Calculated results with some random noise added

Compound & Symmetry & System & Method & Remark & Result \\
\hline
4H-SiC & - & one As atom in place of a host Si atom as a nearest neighbour of the Si-on-C substitution & approximate HSE06 & As_Si–Si_C(+1) can rearrange into a lower defect; As_Si–Si_C can rearrange into a lower defect & Fermi-level-dependent binding energy at the valence band's top 0.38 eV \\
rutile GeO2 & - & interstitial H next to interstitial H & approximate HSE06 & - & energy gain upon H_i(+1) + H_i(+1) → H_i–H_i(+2) -0.06 eV \\
hexagonal GaN & - & extra H atom between lattice sites paired with the Li_Ga substitutional defect at nearest-neighbour distance & approximate HSE06 & - & complex binding energy with E_F at mid-gap 2.71 eV \\
monoclinic HfO2 & - & S_O-W_Hf complex & approximate HSE06 & S_O–W_Hf(+8) may not be converged; the host may rearrange around S_O–W_Hf(+8); the host may rearrange around S_O(+6); S_O(+6) may not be converged; a level of S_O–W_Hf may be missing & fixed-charge binding energy (q = +8) -2.17 eV \\
θ-Al2O3 & - & first-neighbour pair formed by H at an interstitial site and an interstitial H atom & approximate HSE06 & - & equilibrium binding energy at mid-gap -0.56 eV \\
diamond-cubic Ge & Fd-3m & interstitial O in the first coordination shell of substitutional N on the Ge site & approximate HSE06 & - & binding energy with pair and constituents neutral 1.12 eV \\
β-Ga2O3 & - & complex of a Be atom occupying a Ga site and Si in place of one Ga atom & approximate HSE06 & - & binding energy (Fermi level at mid-gap) 0.27 eV \\
crystalline InGaZnO4, with Ga and Zn ordered in rows & - & interstitial F beside Al on the Zn site & approximate HSE06 & the host may rearrange around Al_Zn–F_i(+1); F_i can rearrange into a lower defect & binding energy (positive if they attract) (Al_Zn(+1) + F_i(0) → Al_Zn–F_i(+1)) 0.47 eV \\
bixbyite Y2O3 & - & V_Y vacancy beside a V_O vacancy & approximate HSE06 & - & neutral-state association energy 5.75 eV \\
α-quartz SiO2 & - & vacant O site immediately neighbouring the F_O substitutional defect & approximate HSE06 & - & energy gain upon F_O(+1) + v_O(0) → F_O–v_O(+1) 0.4 eV \\
HfZrO4 & Pc & complex of a magnesium atom occupying a hafnium site and a Ta_Hf substitution, an ordered alloy & approximate HSE06 & - & binding energy (attraction positive) for Mg_Hf(-1) + Ta_Hf(+1) → Mg_Hf–Ta_Hf(0) 0 eV \\
wurtzite AlN & - & H interstitial next to an extra, interstitial H atom & approximate HSE06 & - & binding energy (positive if they attract) (Fermi level at the conduction band's bottom) -0.04 eV \\
monoclinic ZrO2 & - & extra O atom between lattice sites adjacent to substitutional Ge on the Zr site & approximate HSE06 & - & binding energy for Ge_Zr(0) + O_i(-2) → Ge_Zr–O_i(-2) 0.7 eV \\
zinc-blende SiGe & F-43m & interstitial H next to interstitial O, an ordered alloy & approximate HSE06 & - & complex binding energy for total charge +1 0.51 eV \\
wurtzite ZnO & - & Li_Zn-V_Zn complex & approximate HSE06 & Li_Zn probably holds its hole too weakly here & energy gain upon Li_Zn(-1) + v_Zn(+1) → Li_Zn–v_Zn(0) 0.52 eV \\
diamond cubic Si & Fd-3m & As replacing a Si atom next to Pt in place of one Si atom & approximate HSE06 & - & fixed-charge binding energy (q = 0) 0.52 eV \\
hexagonal BN & - & C on N's site next to interstitial H & approximate HSE06 & - & binding energy (positive if they attract) (C_N(-1) + H_i(+1) → C_N–H_i(0)) 3.33 eV \\
hafnon, HfSiO4 & - & Al in place of one Si atom next to substitutional N on the O sublattice & approximate HSE06 & - & binding energy with pair and constituents neutral 1.44 eV \\
rock-salt MgO & - & Ga on the Mg site next to a Mg vacancy & approximate HSE06 & - & complex binding energy for total charge +2 0.28 eV \\
rutile SnO2 & - & Al on Sn's site next to a vacancy of O & approximate HSE06 & - & binding energy of the pair in charge state +2 1.15 eV \\
tungstenite (WS2) & P63/mmc & N_S-V_S complex & approximate HSE06 & N_S–v_S(-2) has its parts in two layers & binding energy of the complex formed via N_S(-1) + v_S(-1) → N_S–v_S(-2) -0.42 eV \\
cubic Sc2O3 & - & N_O-Si_Sc pair & approximate HSE06 & - & binding energy (positive if they attract) (N_O(-1) + Si_Sc(-1) → N_O–Si_Sc(-2)) 0.1 eV \\